# Machine-learning estimates (not calculations)

CaLaCrZrO6 (Pc)
functional: ML-r2SCAN+U and HSE06
size of hydrostatic d: 0.57 pC/N

Y3As5O12 (R3)
functional: ML-r2SCAN meta-GGA
size of hydrostatic d: 2.66 pC/N

NaBO2 (I-42d)
functional: ML-r2SCAN meta-GGA
size of hydrostatic d: 0.00 pC/N

CaBi2PdO6 (R3)
functional: ML-r2SCAN meta-GGA
size of hydrostatic d: 21.04 pC/N